Surrogate-model predictions for possibly hypothetical materials

[ML-r²SCAN] Tc6GeMoIrAu8 (P-6m2, hexagonal): intraband plasma frequency = 4.06 eV
[ML-r²SCAN] Sr2Ni4AgSi3 (P-4m2, tetragonal): intraband plasma frequency = 4.34 eV